Crystal & Space group & System & Theory & Result \\
\hline
RbTl₂Zn₂F₇ & P2, No. 3 & T = 300 K & ML-DFT (r2SCAN) & κ_lat without phonon-isotope scattering 0.78 W m-1 K-1 \\
Ba₆Sr₂Ca₃CdO₁₂ & Cm, No. 8 & T = 300 K & ML-DFT (r2SCAN) & κ_lat without phonon-isotope scattering 1.91 W m-1 K-1 \\
Na₄ZnSb₂ & R3̄m, No. 166 & T = 300 K & ML-r2SCAN+rVV10 & κ_lat without phonon-isotope scattering 1.45 W m-1 K-1 \\
Co₃IrSn₃Ge₃Te₆ & R3, No. 146 & - & ML-DFT (r2SCAN) & average lattice thermal conductivity κL at 300 K without isotope scattering (Boltzmann transport equation, r2SCAN) 5.4 W m-1 K-1 \\
YMg₃AsP₂ & R3̄m, No. 166 & temperature: 300 & ML-DFT (r2SCAN) & average lattice thermal conductivity κL at 300 K without isotope scattering (Boltzmann transport equation, r2SCAN) 6.2 W m-1 K-1 \\
Ga₂GeO₅ & Pnnm, No. 58 & T = 300 K & ML-DFT (r2SCAN) & κ_lat without phonon-isotope scattering 3.3 W m-1 K-1 \\
Na3HfNp2N6 & P1 & at 300 K & ML-DFT (r2SCAN) & κ_lat without phonon-isotope scattering 5.4 W m-1 K-1 \\
Mg₂ZnAs₂ & I4₁/acd, No. 142 & - & ML-DFT (r2SCAN) & average lattice thermal conductivity κL at 300 K without isotope scattering (Boltzmann transport equation, r2SCAN) 1.60 W m-1 K-1 \\
SrCd₂P₂ & P3̄m1, No. 164 & - & ML-DFT (r2SCAN) & average lattice thermal conductivity κL at 300 K without isotope scattering (Boltzmann transport equation, r2SCAN) 4.5 W m-1 K-1 \\
rubidium oxide (Rb₂O) & Fm3̄m, No. 225 & T = 300 K & ML-r2SCAN+rVV10 & κ_lat without phonon-isotope scattering 3.02 W m-1 K-1 \\
HZO (HfZrO₄) & I4₁/amd, No. 141 & - & ML-DFT (r2SCAN) & average lattice thermal conductivity κL at 300 K without isotope scattering (Boltzmann transport equation, r2SCAN) 6.0 W m-1 K-1 \\
CsLiTeO₄ & I4̄, No. 82 & T = 300 K & ML-DFT (r2SCAN) & κ_lat without phonon-isotope scattering 1.08 W m-1 K-1 \\
BaIn₂Se₄ & P4/nbm, No. 125 & T = 300 K & ML-DFT (r2SCAN) & κ_lat without phonon-isotope scattering 1.99 W m-1 K-1 \\
Cd4BeTe5 & R3m & at 300 K & ML-r2SCAN+rVV10 & κ_lat without phonon-isotope scattering 3.7 W m-1 K-1 \\
Cd₄ZnS₅ & R3m, No. 160 & T = 300 K & ML-DFT (r2SCAN) & κ_lat without phonon-isotope scattering 7.9 W m-1 K-1 \\
GaBi4P5Au2O6 & P-1 & at 300 K & ML-DFT (r2SCAN) & κ_lat without phonon-isotope scattering 1.21 W m-1 K-1 \\
Ba2ZrO4 & Pbam & at 300 K & ML-DFT (r2SCAN) & κ_lat without phonon-isotope scattering 3.5 W m-1 K-1 \\
Ba₂Ho(BO₃)₂Cl & P2₁/m, No. 11 & T = 300 K & ML-DFT (r2SCAN) & κ_lat without phonon-isotope scattering 1.32 W m-1 K-1 \\
Na3MnGa3O8 & R-3m & at 300 K & ML-r2SCAN+U & κ_lat without phonon-isotope scattering 9.2 W m-1 K-1 \\
B₂Te₂O₉ & C2, No. 5 & - & ML-r2SCAN+rVV10 & average lattice thermal conductivity κL at 300 K without isotope scattering (Boltzmann transport equation, r2SCAN) 10.5 W m-1 K-1 \\
LaLu3Se6 & P21/m & at 300 K & ML-DFT (r2SCAN) & κ_lat without phonon-isotope scattering 2.30 W m-1 K-1 \\
CuMg₁₂BS₁₄ & P1, No. 1 & - & ML-DFT (r2SCAN) & average lattice thermal conductivity κL at 300 K without isotope scattering (Boltzmann transport equation, r2SCAN) 2.79 W m-1 K-1 \\
Na6Si4O11 & Pna21 & at 300 K & ML-DFT (r2SCAN) & κ_lat without phonon-isotope scattering 1.75 W m-1 K-1 \\
barium manganese tantalate (Ba₃MnTa₂O₉) & P3̄m1, No. 164 & T = 300 K & ML-r2SCAN+U & κ_lat without phonon-isotope scattering 4.3 W m-1 K-1 \\